MgTi2N3 (No. 70) / ML-r2SCAN / formation energy -1.72 eV/atom